Task: estimate the ML-r²SCAN with HSE06's shift result for a-GeO2-Al2O3-P2O5 (molar ratio 94.2:4.8:1.1) (remark: a learned potential made the glass; this method failed a lab check).
Answer: estimated Tauc gap 4.8 eV